Surrogate-model predictions

With surrogate r2SCAN+rVV10, we obtain for a NbB (010) [Cmcm]/Ir (111) [Fm-3m] junction a work of separation per unit area of 5.75 J m⁻².

Calculations on a NbN (10-12) [P-6m2]/Hf (10-11) [P63/mmc] junction with surrogate r2SCAN+rVV10 yield a work of separation per unit area of 4.92 J m⁻².

With surrogate r2SCAN+rVV10, we obtain for a NbSi2 (0001) [P6222]/Pt2Si (101) [I4/mmm] junction a work of separation per unit area of 3.46 J m⁻².

Calculations on I4/mcm Ni2B(211) on Ibam V6Si5(010) with surrogate r2SCAN+rVV10 yield a work of separation per unit area of 4.24 J m⁻².

Calculations on NiAl(110) on CdF2(111) (fluorite structure) with surrogate r2SCAN+rVV10 (remark: this method failed a lab check: a work of adhesion's change between two substrates) yield an interface separation energy of 0.99 J m⁻².

With surrogate r2SCAN+rVV10, we obtain for a LiPb (01-12) [R-3m]/ZnO (11-20) [P63mc] junction (remark: this method failed a lab check: work of separation) a work of separation per unit area of 1.02 J m⁻².

With surrogate r2SCAN+rVV10, we obtain for a W (111) [Im-3m]/Hf3Si2 (111) [P4/mbm] junction a work of separation per unit area of 4.56 J m⁻².

Calculations on P63/mmc Hf(0001) on P6/mmm AlB2(0001) with surrogate r2SCAN+rVV10 yield a work of separation per unit area of 5.77 J m⁻².

Calculations on a RuB2 (001) [Pmmn]/RuO2 (101) [P42/mnm] junction with surrogate r2SCAN+rVV10 yield a work of separation per unit area of 3.14 J m⁻².

With surrogate r2SCAN+rVV10, we obtain for Fm-3m HfO2(111) on I41/amd TbVO4(100) a work of separation per unit area of 1.39 J m⁻².

Calculations on an AuZn (111) [Pm-3m]/Ca (100) [Fm-3m] junction with surrogate r2SCAN+rVV10 yield a work of separation per unit area of 2.57 J m⁻².

Calculations on a PtCoO2 (11-20) [R-3m]/SrZn2As2 (10-11) [P-3m1] junction with surrogate r2SCAN+rVV10 (remark: this method failed a lab check: work of separation) yield a work of separation per unit area of 1.64 J m⁻².

With surrogate r2SCAN+rVV10, we obtain for an Y3Ge4 (001) [Cmcm]/Ti5Te4 (100) [I4/m] junction a work of separation per unit area of 0.74 J m⁻².

Calculations on a CuTe (001) [Pmmn]/SrNb2O6 (011) [P21/c] junction with surrogate r2SCAN+rVV10 (remark: this method failed a lab check: work of separation) yield a work of separation per unit area of 0.29 J m⁻².

With surrogate r2SCAN+rVV10, we obtain for Pnma Pt3Ge2(001) on P21/c Ba2Bi2O5(100) (remark: this method failed a lab check: work of separation) a work of separation per unit area of 0.95 J m⁻².

With surrogate r2SCAN+rVV10, we obtain for a Li3TaO4 (001) [C2/c]/CuRhO2 (01-12) [R-3m] junction a work of separation per unit area of 1.91 J m⁻².

With surrogate r2SCAN+rVV10, we obtain for a Pd (111) coating on Sr-terminated SrVO3 (001) (remark: this method has passed no lab check, and failed one on pairs that react) an interface separation energy of 1.5 J m⁻².

Calculations on Pm-3m HfIr3(111) on 4H SiC(11-20) with surrogate r2SCAN+rVV10 (remark: this method failed a lab check: work of separation) yield a work of separation per unit area of 4.3 J m⁻².

Calculations on a TiB (101) [Pnma]/Mo2GaC (0001) [P63/mmc] junction with surrogate r2SCAN+rVV10 yield a work of separation per unit area of 5.1 J m⁻².

Calculations on a Ru (0001) [P63/mmc]/Zn (0001) [P63/mmc] junction with surrogate r2SCAN+rVV10 yield a work of separation per unit area of 3.67 J m⁻².

Calculations on a WSi2 (001) [I4/mmm]/Ti2GaN (0001) [P63/mmc] junction with surrogate r2SCAN+rVV10 yield a work of separation per unit area of 4.77 J m⁻².

Calculations on a MgMoO4 (110) [C2/m]/CdS (110) [F-43m] junction with surrogate r2SCAN+rVV10 yield a work of separation per unit area of 0.41 J m⁻².

Calculations on a LiGa (100) [Fd-3m]/LuRh2 (110) [Fd-3m] junction with surrogate r2SCAN+rVV10 yield a work of separation per unit area of 3.14 J m⁻².

With surrogate r2SCAN+rVV10, we obtain for a Pt (111) coating on LaAlO3 (11−20) (remark: this method failed a lab check: a work of adhesion's change between two substrates) an interface separation energy of 1.29 J m⁻².

Calculations on a FeNi3 (100) [Pm-3m]/Cs2TeCl6 (100) [Fm-3m] junction with surrogate r2SCAN+rVV10 (remark: this method failed a lab check: work of separation) yield a work of separation per unit area of 0.43 J m⁻².

Calculations on an Y2C (10-14) [R-3m]/Ba2ZnSb2 (010) [Ibam] junction with surrogate r2SCAN+rVV10 (remark: this method failed a lab check: work of separation) yield a work of separation per unit area of 0.93 J m⁻².

Calculations on a Ti (10-10) [P63/mmc]/Pd2Ge (11-21) [P-62m] junction with surrogate r2SCAN+rVV10 yield a work of separation per unit area of 4.11 J m⁻².

Calculations on an YZn (110) [Pm-3m]/CuAl2 (110) [I4/mcm] junction with surrogate r2SCAN+rVV10 yield a work of separation per unit area of 2.47 J m⁻².

With surrogate r2SCAN+rVV10, we obtain for Cmcm NiB(010) on R-3m Bi2Te2S(0001) (remark: this method failed a lab check: work of separation) a work of separation per unit area of 0.68 J m⁻².

With surrogate r2SCAN+rVV10, we obtain for a Ti2O (10-10) [P-3m1]/CuInO2 (01-12) [R-3m] junction (remark: this method failed a lab check: work of separation) a work of separation per unit area of 4.15 J m⁻².

With surrogate r2SCAN+rVV10, we obtain for Im-3m Nb(110) on I41/amd Sn(100) a work of separation per unit area of 2.84 J m⁻².

With surrogate r2SCAN+rVV10, we obtain for an YOF (0001) [R-3m]/GeSb2Te4 (0001) [R-3m] junction a work of separation per unit area of 0.24 J m⁻².